Output of a DFT surrogate for materials that may not exist (not first-principles results):

KY2Hf12Ga3N7 [R3m] by ML-r²SCAN -> reflectance (633 nm) 50.9 %
cubic K3NbO4 [I-43m] by ML-r²SCAN -> cohesive energy 4.89 eV/atom
Sr2La2Ag6SnGe4 [P-4m2] by ML-r²SCAN -> colour CIELAB (L*) 73.7
monoclinic Y2PdPt [P21/m] by ML-r²SCAN -> elastic constant (C33) 137 GPa
CuPd(110)/scheelite-type CaMoO4(112) interface by ML-r2SCAN+rVV10 (remark: this method failed a lab check) -> contact angle 127 degrees
ZnOs2Bi2 [I4/mmm] by ML-r²SCAN -> interband ε2 (1 eV) 25.3
orthorhombic ZrRuCu [Cmcm] by ML-r²SCAN -> universal anisotropy index 0.51
trigonal Cs3KTe2O8 [P-3m1] by ML-r2SCAN + SOC -> valence spin splitting 0.00 meV
TiMn2Cu4Pd5Rh3 [I4/mmm] by ML-r²SCAN -> cohesive energy 4.56 eV/atom
P3221 SiO2(10-10) on Fd-3m ZnGa2O4(110) by ML-r2SCAN+rVV10 with HSE06 band edges -> conduction offset (film less substrate) 2.73 eV
Fr5BiMo4O16 [Ccc2] by ML-r²SCAN -> r2SCAN gap without the coupling 3.98 eV
orthorhombic Sb3FeO6 [Cmc21], (1 1 0) surface, from the bulk band edges by ML-HSE -> electron affinity 3.24 eV